Estimates, from a fitted model

For each compound: ML-estimated highest optical phonon frequency [cm⁻¹]; ML-estimated enthalpy of formation from the elements [eV atom⁻¹]; ML-estimated melting point [K]
O5Rb4Zn3 620 -1.61 1231
AlF6Li2Na 690 -3.51 1045
CaIrO6Pr2 660 -2.82 1959
ClNSi 1000 -1.35 987
Pd20Rh7 220 0.04 1746
Mo0.9W1.1S4 460 -0.94 1569
In6Ru (P-31m) 210 -0.14 824
Gd2O4Zn 640 -3.21 2095
CN4SiZn2 1800 -0.57 1479
K0.9Cs0.1Cl 160 -2.27 979
C2Ce3Si 580 -0.61 1790
EuNaO2 460 -2.81 1932
Nb2Na2F3 440 -2.17 1253
Ca2O6PdRe 750 -2.24 1671
MnO3W 710 -2.07 1750
In0.06Ga0.94As 270 -0.40 1363